These calculated values have been blurred a little, so none is exact

When Hfᵢ diffusion in bixbyite yttrium oxide in Ia-3, no. 206 (q=+2) is calculated with approximate HSE06, the migration energy (Em) for three-dimensional transport is 2.08 eV. We ran approximate r2SCAN on S migration by the vacancy mechanism in AlAs in F-43m (zinc-blende, on As's site, paired with a vacancy of As, charge +2) (remark: The guest and the vacancy have formal charges of one sign, so they may repel, and be kept together only by the definition) and found that its migration energy (Em) for three-dimensional transport is 2.33 eV. When vacancy-mediated magnesium diffusion on the aluminum sublattice in wurtzite aluminum nitride in P6₃mc, no. 186 (q=-4) is calculated with approximate r2SCAN (remark: The guest and the vacancy have formal charges of one sign, so they may repel, and be kept together only by the definition), the migration energy in the (0 0 1) plane is 2.31 eV. When Mo migration by the interstitial mechanism in Si in Fd-3m (diamond-cubic, charge 0) is calculated with approximate r2SCAN (remark: At the highest saddle the closed shell isn't the lowest electronic state; If the spin changes on the way, to 2 unpaired electrons, the barrier in r2SCAN could be as low as 2.26 eV; If the spin changes on the way, to 2 unpaired electrons, the barrier in HSE06 could be as low as 2.20 eV; If the spin changes on the way, to 4 unpaired electrons, the barrier in r2SCAN in the smaller cell could be as low as 2.32 eV), the migration energy (Em) for three-dimensional transport is 2.66 eV. When Feᵢ diffusion in diamond-cubic germanium in Fd-3m, no. 227 (q=+1, unpaired electrons: 3) is calculated with approximate r2SCAN (remark: The search reached its limit of time before it had tried every likely hop, so a lower path is likelier than usual), the migration energy (Em) for three-dimensional transport is 0.43 eV. When Geᵢ diffusion in garnet YAG in Ia-3d, no. 230 (q=+2) is calculated with approximate r2SCAN, the energy barrier for migration along [1 1 -1] is 0.96 eV. When Taᵢ diffusion in bulk 2H-tungsten disulfide in P6₃/mmc, no. 194 (q=0, unpaired electrons: 5) is calculated with approximate r2SCAN (remark: If the spin changes on the way, to 1 unpaired electrons, the barrier in r2SCAN could be as low as 1.19 eV; If the spin changes on the way, to 1 unpaired electrons, the barrier in HSE06 could be as low as 1.63 eV; If the spin changes on the way, to 3 unpaired electrons, the barrier in r2SCAN could be as low as 1.25 eV; If the spin changes on the way, to 3 unpaired electrons, the barrier in HSE06 could be as low as 1.65 eV), the migration energy in the (0 0 1) plane is 1.33 eV. We ran approximate r2SCAN on Ca migration by the vacancy mechanism in La2O3 in P-3m1 (hexagonal, on La's site, paired with a vacancy of La, charge -4) (remark: The guest and the vacancy have formal charges of one sign, so they may repel, and be kept together only by the definition) and found that its migration energy in the (0 0 1) plane is 1.71 eV. When O migration by the interstitial mechanism in TiC in Fm-3m (rock-salt) is calculated with approximate r2SCAN, the migration energy (Em) for three-dimensional transport is 4.39 eV. When Alᵢ diffusion in zinc-blende ZnS in F-43m, no. 216 (q=+1) is calculated with approximate HSE06, the migration energy (Em) for three-dimensional transport is 0.41 eV. We ran approximate r2SCAN on vacancy-mediated gallium diffusion on the rhodium sublattice in fcc rhodium in Fm-3m, no. 225 and found that its migration energy (Em) for three-dimensional transport is 1.43 eV. When Cuᵢ diffusion in bulk 2H-molybdenum disulfide in P6₃/mmc, no. 194 (q=+1) is calculated with approximate r2SCAN, the migration energy in the (0 0 1) plane is 0.32 eV. We ran approximate HSE06 on Geᵢ diffusion in tetragonal tin monoxide in P4/nmm, no. 129 (q=0) and found that its migration energy in the (0 0 1) plane is 0.69 eV. We ran approximate HSE06 on Beᵢ diffusion in ordered zinc-blende In₀.₅Ga₀.₅As in P-4m2, no. 115 (q=+2) and found that its migration energy in the (0 0 1) plane is 1.26 eV. We ran approximate r2SCAN on interstitial vanadium diffusion in monoclinic zirconia in P2₁/c, no. 14 (q=+2, unpaired electrons: 3) and found that its energy barrier for migration along [1 0 1] is 2.49 eV. We ran approximate r2SCAN on Taᵢ diffusion in zinc-blende boron nitride in F-43m, no. 216 (q=+2, unpaired electrons: 1) and found that its migration energy (Em) for three-dimensional transport is 2.57 eV. We ran approximate HSE06 on Gaᵢ diffusion in zinc-blende ZnSe in F-43m, no. 216 (q=+3) and found that its migration energy (Em) for three-dimensional transport is 1.74 eV. We ran approximate r2SCAN on Ta migration by the interstitial mechanism in SiGe in F-43m (ordered zinc-blende, charge +1, unpaired electrons: 2) and found that its migration energy (Em) for three-dimensional transport is 2.15 eV. When vacancy-mediated silicon diffusion on the titanium sublattice in anatase titanium dioxide in I4₁/amd, no. 141 (q=-4) is calculated with approximate HSE06, the energy barrier for migration along [1 0 0] is 2.49 eV. When vacancy-mediated hafnium diffusion on the scandium sublattice in bixbyite scandium oxide in Ia-3, no. 206 (q=-2) is calculated with approximate r2SCAN, the migration energy (Em) for three-dimensional transport is 3.16 eV. When Agᵢ diffusion in bulk 2H-tungsten diselenide in P6₃/mmc, no. 194 (q=+1) is calculated with approximate r2SCAN, the migration energy in the (0 0 1) plane is 0.94 eV. We ran approximate r2SCAN on vacancy-mediated beryllium diffusion on the gallium sublattice in wurtzite gallium nitride in P6₃mc, no. 186 (q=-4) (remark: The guest and the vacancy have formal charges of one sign, so they may repel, and be kept together only by the definition) and found that its migration energy in the (0 0 1) plane is 1.94 eV. We ran approximate r2SCAN on Pᵢ diffusion in ordered ferroelectric Hf₀.₅Zr₀.₅O₂ in Pc, no. 7 (q=+5) (remark: r2SCAN's barrier changed by -0.33 eV from the smaller supercell to the larger, so it may not be converged in the cell's size) and found that its energy barrier for migration along [1 0 0] is 1.41 eV. We ran approximate r2SCAN on Agᵢ diffusion in rutile germanium dioxide in P4₂/mnm, no. 136 (q=+2, unpaired electrons: 1) and found that its energy barrier for migration along [0 0 1] is 0.73 eV. When Oᵢ diffusion in rock-salt tantalum carbide in Fm-3m, no. 225 is calculated with approximate r2SCAN, the migration energy (Em) for three-dimensional transport is 0.8 eV. We ran approximate r2SCAN on Wᵢ diffusion in rhombohedral lanthanum aluminate in R-3c, no. 167 (q=+2, unpaired electrons: 2) (remark: If the spin changes on the way, to 0 unpaired electrons, the barrier in r2SCAN could be as low as 1.05 eV, or lower if opposite spins part; If the spin changes on the way, to 0 unpaired electrons, the barrier in HSE06 could be as low as 1.02 eV, or lower if opposite spins part) and found that its energy barrier for migration along [1 2 -1] is 1.3 eV. When Zn migration by the vacancy mechanism in BAs in F-43m (zinc-blende, on B's site, paired with a vacancy of B, charge -4) is calculated with approximate r2SCAN (remark: The guest and the vacancy have formal charges of one sign, so they may repel, and be kept together only by the definition; In r2SCAN a form with the empty site further from the guest, or the host further rearranged, lies up to 0.2 eV below the lowest compact form; The r2SCAN search in 216 sites also met a path whose top is at only about 3.1 eV), the migration energy (Em) for three-dimensional transport is 3.82 eV. When B migration by the interstitial mechanism in ZnTe in F-43m (zinc-blende, charge +1) is calculated with approximate r2SCAN, the migration energy (Em) for three-dimensional transport is 0.56 eV. When vacancy-mediated titanium diffusion on the niobium sublattice in bcc niobium in Im-3m, no. 229 is calculated with approximate r2SCAN, the migration energy (Em) for three-dimensional transport is 0.79 eV. When Crᵢ diffusion in zinc-blende gallium arsenide in F-43m, no. 216 (q=+1, unpaired electrons: 5) is calculated with approximate r2SCAN, the migration energy (Em) for three-dimensional transport is 1.03 eV. We ran approximate HSE06 on Cu migration by the interstitial mechanism in HfO2 in Pca21 (polar orthorhombic, charge +1) and found that its energy barrier for migration along [0 0 1] is 1.09 eV. We ran approximate r2SCAN on vacancy-mediated fluorine diffusion on the oxygen sublattice in corundum alumina in R-3c, no. 167 (q=+3) (remark: The guest and the vacancy have formal charges of one sign, so they may repel, and be kept together only by the definition) and found that its migration energy (Em) for three-dimensional transport is 1.81 eV.